Estimates, from a fitted model

# ML-estimated fundamental gap [electron volts]; ML-estimated polycrystalline bulk modulus [GPa]
CsYb7S11 is 2.06 64
CsNa3Dy2Te5 is 1.72 23.6
LiInAsSe4 is 1.90 23.8
Ag2GeTeO2 is 1.23 52
Ho1.2Er0.8HfS5 is 1.43 87
Ba1.6Sr0.4Pt3O8 is 1.74 114
ScI3 is 2.76 13.9
I2Pt is 1.66 21.7
Na2HgSe2(H2O)2 is 2.35 21.5
Cs2.96Sr0.04Bi is 0.60 11.7
Cd0.8In2.1Ag0.096Cu0.004Te4 is 1.00 27.5
BiOBr0.1I0.9 is 1.71 36.8
Na6FeSiSO9 is 3.40 59
Cu3As2S8 is 1.65 38.6
K2Gd4S9Ag4 is 2.24 52
EuTaO4 is 4.40 170